Surrogate-model predictions

At the surrogate HSE06 level, a complex of Na at a Hf site and a Sc_Hf substitution in baddeleyite-type HfO2 shows a binding energy of the complex formed via Na_Hf(-3) + Sc_Hf(-1) → Na_Hf–Sc_Hf(-4) of -0.55 eV.
According to ML-estimated HSE06, Si substituting for Al next to a Sn atom occupying an Al site in alpha-Al2O3 has a binding energy when E_F lies at the valence band's top of -0.4 eV.